compound  symmetry  theory  density-of-states mass m_d* for holes [mₑ]
orthorhombic FrTlS  Cmcm  ML-r²SCAN+rVV10  1.10
monoclinic Ba2LaInS4  P2/m  ML-r²SCAN+rVV10  0.62